Surrogate-model predictions

Task: estimate the ML-estimated r2SCAN+rVV10 result for FeB-type zirconium monogermanide (010) on tetragonal hafnium oxide (001) (remark: this method failed a lab check: work of separation).
Answer: work per unit area to separate the interface into two free surfaces 1.82 J/m²

Q: What does ML-estimated r2SCAN+rVV10 give for cubic MgAg(100) on ferroelectric orthorhombic hafnium oxide (100) (remark: this method failed a lab check: work of separation)?
A: The work per unit area to separate the interface into two free surfaces is 1.25 J/m².

Q: What does ML-estimated r2SCAN+rVV10 give for Cmcm Zr3AlN(021) on Pm-3m LuPd(100)?
A: The work per unit area to separate the interface into two free surfaces is 3.45 J/m².

Q: What does ML-estimated r2SCAN+rVV10 give for orthorhombic V₃B₄(110) on CsCl-type SmRh(110)?
A: The work per unit area to separate the interface into two free surfaces is 3.36 J/m².

Q: What does ML-estimated r2SCAN+rVV10 give for cubic niobium monoxide (110) on hexagonal titanium(101̄0)?
A: The work per unit area to separate the interface into two free surfaces is 3.45 J/m².

Task: estimate the ML-estimated r2SCAN+rVV10 result for α-Ta(110) on tetragonal zinc tin phosphide (110) (remark: this method failed a lab check: work of separation).
Answer: work per unit area to separate the interface into two free surfaces 2.98 J/m²

Q: What does ML-estimated r2SCAN+rVV10 give for hafnium oxide (010) [Pbca] on monoclinic scandium niobate (010)?
A: The work per unit area to separate the interface into two free surfaces is 2.96 J/m².

Task: estimate the ML-estimated r2SCAN+rVV10 result for RuAl(110) on Al-ended Ta2AlC(0001) (211 MAX structure) (remark: this method has passed no lab check, and failed one on pairs that react).
Answer: reversible work per unit area to separate the interface into two free surfaces 4.19 J/m²